Estimates for ideal, clean interfaces

fcc Cu(111) deposited on hexagonal SrCuAs(112̄0); surrogate r2SCAN+rVV10 (remark: this method failed a lab check: work of separation); ideal work of separation 1.89 J/m^2
Fe(110) on MoSi2(001) (molybdenum disilicide structure); surrogate r2SCAN+rVV10 (remark: this method has passed no lab check, and failed one on pairs that react); ideal work of separation 4.27 J/m^2
rhombohedral Ga₂O₃(011̄2) deposited on cubic BaF₂(110); surrogate r2SCAN+rVV10; ideal work of separation 0.89 J/m^2
Pnma IrSi(010) on P63/mmc Mo2GaC(0001); surrogate r2SCAN+rVV10; ideal work of separation 4.99 J/m^2
Pnma LaCrO3(110) on R-3 ZnPdF6(01-12); surrogate r2SCAN+rVV10; ideal work of separation 1.38 J/m^2
cubic YB₆(110) deposited on tetragonal PbTiO₃(210); surrogate r2SCAN+rVV10 (remark: this method failed a lab check: work of separation); ideal work of separation 2.06 J/m^2
P4/mmm MnPd(110) on Pbam Y4C5(100); surrogate r2SCAN+rVV10; ideal work of separation 1.85 J/m^2
orthorhombic CoB(110) deposited on orthorhombic InSbS₃(001); surrogate r2SCAN+rVV10 (remark: this method failed a lab check: work of separation); ideal work of separation 1.54 J/m^2
hcp Tl(101̄0) deposited on γ-AgI(110); surrogate r2SCAN+rVV10 (remark: this method failed a lab check: work of separation); ideal work of separation 0.47 J/m^2
bcc W(110) deposited on wurtzite-stannite Cu₂MgSiSe₄(010); surrogate r2SCAN+rVV10 (remark: this method failed a lab check: work of separation); ideal work of separation 1.81 J/m^2
hexagonal Ti(101̄1) deposited on fcc Ac(100); surrogate r2SCAN+rVV10; ideal work of separation 2.26 J/m^2
orthorhombic HfSi(110) deposited on TiO₂(101) (I4₁/amd); surrogate r2SCAN+rVV10 (remark: this method failed a lab check: work of separation); ideal work of separation 1.35 J/m^2
δ-NbN(100) deposited on cubic HoTl(110); surrogate r2SCAN+rVV10; ideal work of separation 2.03 J/m^2
CuPd(110)/B-terminated Ta₂B(001) stack; surrogate r2SCAN+rVV10 (remark: this method has passed no lab check, and failed one on pairs that react); ideal work of separation 4 J/m^2
cubic YbHg(110) deposited on hexagonal ScB₂(101̄1); surrogate r2SCAN+rVV10; ideal work of separation 2.21 J/m^2
monoclinic NbAs₂(201̄) deposited on fcc Au(100); surrogate r2SCAN+rVV10; ideal work of separation 2.1 J/m^2